# A fitted model's guesses for materials that may not exist (not calculations)

CoGe2Ru2O10 (P1, triclinic) was studied in ML-r2SCAN meta-GGA, where its Debye temperature equals 629 K. Within ML-r2SCAN+rVV10, SrLa12Sb4Se4S9 (R3, rhombohedral) is found to have a Debye temperature of 269 K. Within ML-r2SCAN meta-GGA, Ta2NiGe (P-1, triclinic) is found to have a Debye temperature of 343 K. Within ML-r2SCAN meta-GGA, Nd7InSi8Au8 (P63/mmc, hexagonal) is found to have a Debye temperature of 266 K. Within ML-r2SCAN meta-GGA, Ca8MgPt2 (C2/m, monoclinic) is found to have a Debye temperature of 194 K. MnNbO3 (P-1) was studied in ML-r2SCAN meta-GGA, where its Debye temperature equals 480 K. Ni8In2As (P4/mmm, tetragonal) was studied in ML-r2SCAN meta-GGA, where its Debye temperature equals 387 K. Within ML-r2SCAN meta-GGA, HfMnCo2B2 (P6/mmm, hexagonal) is found to have a Debye temperature of 584 K. Within ML-r2SCAN meta-GGA, IrPtSi (P4/nmm, tetragonal) is found to have a Debye temperature of 319 K. Within ML-r2SCAN meta-GGA, Ag3MnTe2S2 (Cmm2, orthorhombic) is found to have a Debye temperature of 134 K. Within ML-r2SCAN meta-GGA, GeAl4 (C2/m) is found to have a Debye temperature of 334 K. Ba2Ca14Te3S13 (P1) was studied in ML-r2SCAN meta-GGA, where its Debye temperature equals 351 K. Within ML-r2SCAN meta-GGA, Sc4Rh3Ni (P4/mmm) is found to have a Debye temperature of 367 K. Within ML-r2SCAN+rVV10, CaPtCd (Pnma) is found to have a Debye temperature of 210 K. GaNbO4 (P2/c, monoclinic) was studied in ML-r2SCAN meta-GGA, where its Debye temperature equals 563 K. Mg3ZnN4 (Immm, orthorhombic) was studied in ML-r2SCAN meta-GGA, where its Debye temperature equals 733 K. Within ML-r2SCAN meta-GGA, La13Zn10In5Ni3 (Cmmm) is found to have a Debye temperature of 218 K. Within ML-r2SCAN meta-GGA, YSc4Al8Zn8 (I-4, tetragonal) is found to have a Debye temperature of 442 K. SrPdBi (P63/mmc, hexagonal) was studied in ML-r2SCAN+rVV10, where its Debye temperature equals 176 K. GaCoP (Pnma) was studied in ML-r2SCAN meta-GGA, where its Debye temperature equals 470 K. Ca4Mg3Ni6Ge8B2 (Cmm2) was studied in ML-r2SCAN meta-GGA, where its Debye temperature equals 413 K. Sr5SeS5 (C2/m, monoclinic) was studied in ML-r2SCAN meta-GGA, where its Debye temperature equals 307 K. Sr2TaGeTePbSe7 (P1) was studied in ML-r2SCAN+rVV10, where its Debye temperature equals 178 K. Sc4Al3CrAu8 (Cmcm, orthorhombic) was studied in ML-r2SCAN meta-GGA, where its Debye temperature equals 239 K. Gd12Zn2GaSi6Ge3 (P-4m2, tetragonal) was studied in ML-r2SCAN meta-GGA, where its Debye temperature equals 296 K. LaMgPd4In2 (P-6) was studied in ML-r2SCAN meta-GGA, where its Debye temperature equals 223 K. ZrCoC (P-62m, hexagonal) was studied in ML-r2SCAN meta-GGA, where its Debye temperature equals 602 K. K3Au5Te (Imma, orthorhombic) was studied in ML-r2SCAN meta-GGA, where its Debye temperature equals 152 K. RbLuSe2 (P63/mmc) was studied in ML-r2SCAN+rVV10, where its Debye temperature equals 228 K. Zn2In10FeSe18 (Pmn21, orthorhombic) was studied in ML-r2SCAN+rVV10, where its Debye temperature equals 191 K. CaBa4Zn5 (P4/mmm) was studied in ML-r2SCAN meta-GGA, where its Debye temperature equals 192 K. Ba2GeTe4 (P21/m, monoclinic) was studied in ML-r2SCAN+rVV10, where its Debye temperature equals 146 K.